Estimates, from a fitted model

ML-estimated refractive index:
Be4 Na1 Nb1 O7: 1.86
Al2P3H7C5FeO12: 1.60
Mg0.1Cr0.9CuO2: 2.47
BaCa(GeO3)2: 1.78
Gd2Zn3Ge3Sb2P6: 3.84
Sb4 Se6 Te3 Tl2: 4.22
Ag1 Li1 N2 S2: 2.25
O9 Se2 Te1: 1.79
SrTi(FeO3)2: 2.42
K2SnF6: 1.40
Al4 Ca6 O26 Pb6 Te1: 2.05
Ag2 C1 Cl7 N1 Sn1: 1.77
Fe0.7Mg0.17Co0.03Ni0.1O2H2: 1.74
Cr1 F6 Li1 Pt1: 1.66
Br20 Cl2 Pb2 Pd3 Rb6: 2.23
Nb1 O8 Se2 Tb1 (space group #11): 2.07